Mg3LiO4 (P2/c)
functional: ML-r2SCAN+U shifted to the HSE06 gap
refractive index along the c axis at 589 nm: 1.82

BaMgZnP2 (P3m1)
functional: ML-r2SCAN shifted to the HSE06 gap + spin-orbit coupling
refractive index along the c axis at 589 nm: 3.62